Throughout this document, values are a machine-learned model's estimates of what the named functional would produce, not calculations or measurements. Some random noise has been added.

According to estimated HSE06, the E$_{bind}$ for neutral pair from neutral constituents (positive means attraction) for a defect pair of a chromium interstitial defect and silicon replacing oxygen (Cr$_{i}$–Si$_{O}$) in wurtzite ZnO equals 3.2 eV.
Within the estimated HSE06 approximation, the association energy for neutral defects (> 0 is attractive) for a nearest-neighbor Fe_Sn–Se_O pair in rutile tin dioxide (No. 136) takes the value about 1.79 eV.
For Sb on F's site next to interstitial Hf in CaF2 (Fm-3m), the binding energy (positive if they attract) (between neutral defects) expected from estimated HSE06 is 5.0 eV.
For a defect pair of a substitutional Nb impurity at the Sn site and a substitutional Al impurity at the Sn site in rutile SnO2, the Eb for neutral pair from neutral constituents (energy released on pairing) expected from estimated HSE06 is 2.5 eV.
The estimated HSE06 E_b for neutral pair from neutral constituents (> 0 is attractive) for Te on O's site next to interstitial Li in monoclinic ZrO2 (P21/c) is about -0.3 eV.
For reference, the estimated HSE06 binding energy (positive if they attract) (between neutral defects) for the Te_{N}-Sc_{Si} associate in β-Si3N4 is about 4.8 eV.
Q: What is the estimated HSE06 complex binding energy (neutral defects, isolated defects minus complex) for an Au–B defect pair ($\mathrm{Au_{i}}$–$\mathrm{B_{i}}$) in m-hafnium oxide? A: about 2.7 eV.
The estimated HSE06 result for the pair binding energy for neutral defects (positive if bound) of the Li–Si complex (LiBe–SiBe) in wurtzite BeO (P63mc, No. 186) is 7.61 eV.
With the estimated HSE06 functional, the binding energy (positive if they attract) (between neutral defects) for Na on Hf's site next to interstitial vanadium in HfSiO4 (I41/amd) works out to about 8.8 eV.
